* NH₄Zn₄RhTe₃F₂₄ (P1): ML-r2SCAN+rVV10 predicted VBM–CBM gap 2.67 eV
* Ba₀.₅Sr₀.₅TiO₃/KTaO₃ heterojunction, strained to BaHf₀.₇₅Sn₀.₂₅O₃ (001): an ML model of a dielectric-dependent hybrid + SOC (remark: this method failed a lab check) conduction band lineup (KTaO₃ measured from Ba₀.₅Sr₀.₅TiO₃) 0.16 eV
* AlAsP (P fraction 0.4375)/In₀.₀₆₂₅Ga₀.₉₃₇₅P₀.₇₅Sb₀.₂₅ heterojunction, strained to AlAs₀.₁₂₅P₀.₈₇₅ (001): ML-HSE06 + SOC (remark: this method failed a lab check) valence band lineup (AlAs₀.₅₆₂₅P₀.₄₃₇₅ measured from In₀.₀₆₂₅Ga₀.₉₃₇₅P₀.₇₅Sb₀.₂₅) -0.98 eV
* Sn (Fd-3m), dilute Cu solute: ML-r²SCAN impurity solution energy relative to its pure element 1.29 eV